Estimates for ideal, clean interfaces

We ran estimated r2SCAN+rVV10 on W(111) [Im3̄m] on a tetragonal SrTiN₂(001) substrate (remark: this method failed a lab check: work of separation) and found that its work per unit area to separate the interface into two free surfaces is 2.07 J/m2.

When trigonal Nd₂O₃(011̄1) on a tetragonal ZnP₂(001) substrate is calculated with estimated r2SCAN+rVV10, the work per unit area to separate the interface into two free surfaces is 0.8 J/m2.

When tetragonal CuAu(001) on a hexagonal NbN(101̄2) substrate is calculated with estimated r2SCAN+rVV10, the work per unit area to separate the interface into two free surfaces is 3.82 J/m2.

When Na(110) deposited on anti-CdI2-type Ta₂C(011̄1) is calculated with estimated r2SCAN+rVV10 (remark: this method has passed no lab check, and failed one on pairs that react), the reversible work per unit area to separate the interface into two free surfaces is 1.28 J/m2.